Estimates, from a fitted model

Table. ML-estimated room-temperature thermal conductivity [W/(m K)].
Bi₂Sn₂P₄Se₁₅: 0.83
C2/m Tb2Lu2Yb2Si6O21: 4.36
Cd₀.₈Be₀.₂Te: 1.76
monoclinic BaSeH₄O₆ (C2/c): 1.18
ScSm₅O₉: 2.50
CoZrAs: 7.8
Ba₄Ti₂.₀₆Pt₀.₉₄O₁₀: 1.42
RbGdCO₃F₂: 1.79
BeLiICl₂: 1.14
I4/mcm Ag9BiSe6: 0.199
Sn3NiP4: 15.4
Ca₃.₆Ho₀.₄Bi₃: 0.87
Tl3Sc3Se10: 0.84
O₇Ti₂Sc₂: 3.24
CsLuS₂O₈: 1.96
LaNaC₂O₆: 1.94
Sn₄Cd₃ZnSb₂As₆: 1.96
CuRh₂Se₁.₇₅Te₂.₂₅: 4.00
cubic IrSmSb (F4̄3m): 6.5
RhCuO: 8.8
monoclinic Ag₃KS₂ (C2/m): 0.457
Pb₅Mn₃O₁₁: 1.40
Fd-3m AgAl5S8: 2.60
Ag₅RbTe₃: 0.193